Properties predicted by machine learning for possibly hypothetical materials:

We ran ML-r2SCAN meta-GGA on ZnO(0001) covered by Pt₂Te₃ and found that its interfacial energy is 1.24 J/m2.
We ran ML-r²SCAN+rVV10 with HSE06 band edges on the 1L-phosphorene/HfN(100) interface (remark: this method failed a lab check) and found that its electron injection barrier is 0.20 eV.
When amorphous Ge31Sb15Se54 is calculated with ML-r²SCAN+rVV10 (remark: a learned potential made the glass), the density ρ is 4.86 g/cm^3.
When the copper cadmium germanium selenide(0 0 1) surface (space group I-42m) (from the bulk band edges) is calculated with ML-r2SCAN meta-GGA, the ionization potential (IP) is 4.83 eV.